ML-r2SCAN+rVV10 with HSE06 band edges gives the Ni(100)/Li2AgSb(100) interface (remark: this method failed a lab check) a φBn of 0.91 eV.